Estimated by a model fitted to DFT

Within ML-predicted r²SCAN+rVV10, the cubic BaSnO3(110)/tetragonal AlInAs2(112) [zincblende (110)] interface is found to have a W_sep of 1.6 J/m2.

Within ML-predicted r²SCAN+rVV10, Fm-3m Co2FeSi(110) on Pnma ZrGe(110) is found to have a W_sep of 2.9 J/m2.

Within ML-predicted r²SCAN+rVV10, the rhombohedral Ti8C5(01-15)/orthorhombic CaCl2(010) interface (remark: this method failed a lab check: work of separation) is found to have a W_sep of 1 J/m2.

the orthorhombic PdSe2(001)/pyrite-type RuSe2(100) interface was studied in ML-predicted r²SCAN+rVV10, where its W_sep equals 0.9 J/m2.

the rhombohedral Bi(0001)/tetragonal Y2BiO2(101) interface was studied in ML-predicted r²SCAN+rVV10, where its W_sep equals 0.6 J/m2.

the cubic Ba3SnO(110)/tetragonal TiGa3(112) interface was studied in ML-predicted r²SCAN+rVV10, where its W_sep equals 1 J/m2.

Within ML-predicted r²SCAN+rVV10, Pmmn Ag3Sn(021) on Imma BaAg2(011) is found to have a W_sep of 1.4 J/m2.

Within ML-predicted r²SCAN+rVV10, Pnnm FeAs2(010) on F-43m ZnS(110) is found to have a W_sep of 1.1 J/m2.